Surrogate-model predictions

compound, space group, system, theory, result
bulk 2H-WSe2, -, Mo_W substitutional defect next to the Ge_W substitutional defect, ML-HSE06, binding energy (attraction positive) for Ge_W(-1) + Mo_W(0) → Ge_W–Mo_W(-1) -0.16 eV
zinc-blende GaP, F-43m, complex of Be substituting for Ga and Fe at an interstitial site at nearest-neighbour separation, ML-predicted HSE06, binding energy (positive if they attract) (Be_Ga(-1) + Fe_i(0) → Be_Ga–Fe_i(-1)) 0.19 eV